1. Ba3SeS2 (P-3m1, No. 164): ML-r2SCAN+rVV10 vibrational free energy (50 K) 21.7 meV/atom